an amorphous SiO2/HfO2 gate stack with 75% La–25% Na oxide dipole layer was studied in ML-r²SCAN (remark: a learned potential made the glass; this method failed a lab check; the HfO2 is largely crystalline), where its ΔVth equals -0.969 V.
a-Hf0.56Zr0.17Nb0.17Al0.1O1.857N0.119 was studied in ML-r2SCAN+rVV10 (remark: a learned potential made the glass), where its energy of formation ΔEf equals -3.39 eV atom⁻¹.